# ML estimates for materials that may not exist

Within ML-r2SCAN+rVV10 with HSE06 band edges, half-Heusler LiAlSi (110) contacted by tetragonal CoPt (100) (remark: this method failed a lab check) is found to have an n-type Schottky barrier of 0.25 eV.

Within ML-r2SCAN meta-GGA, SrAlTe5O2N7 [P1] is found to have a bulk modulus of 28.2 GPa.

monoclinic La3InTe2 [C2/m, no. 12] was studied in ML-r2SCAN meta-GGA, where its elastic shear modulus equals 24.8 GPa.

Au(111) on CaO(001) (rock salt structure) was studied in ML-r2SCAN+rVV10 with HSE06 band edges, where its n-type Schottky barrier equals 3.63 eV.